README: all listed values are machine-learned estimates of what the stated method would give and should not be cited as calculations or measurements. Some random noise has been added.

For the segregation energy (negative when the best interface site is more stable than a site inside the semiconductor) for the tantalum digermanide (CrSi2 type)/germanium(111) interface with the P_Ge substitutional defect (remark: an idealized interface), the estimated r2SCAN meta-GGA value is -1.5 eV.
System: the Sc_Hf–Co_i complex in HZO (Pc, monoclinic, chemically ordered alloy); functional: estimated HSE06 hybrid DFT; Eb (energy cost of separating the pair) for neutral defects: 4.95 eV.
The pair binding energy for neutral pair from neutral constituents (positive means attraction) obtained with estimated HSE06 hybrid DFT for V$_{\mathrm{Si}}$–Ni$_{\mathrm{Si}}$ in Si is 2.3 eV.
Note on the (Re_Ge–Ga_Ge) defect complex in Ge: E_b (neutral defects, energy cost of separating the pair) with estimated HSE06 hybrid DFT is -0.2 eV.
The entry for antimony incorporated on the oxygen sublattice complexed with a fluorine interstitial in HfSiO4 (I41/amd, tetragonal) records the estimated HSE06 hybrid DFT binding energy for neutral pair from neutral constituents (isolated defects minus complex) as 2.6 eV.
Method: estimated HSE06 hybrid DFT; property: E_bind (neutral defects, energy released on pairing); structure: a cobalt interstitial complexed with a vanadium interstitial in Si-I; value: 1.6 eV.
Density functional theory with estimated HSE06 hybrid DFT puts the association energy (neutral defects, positive = bound) for bismuth replacing oxygen paired with hydrogen in an interstitial position (Bi_O–H_i) in cubic yttrium(III) oxide at about 2.72 eV.
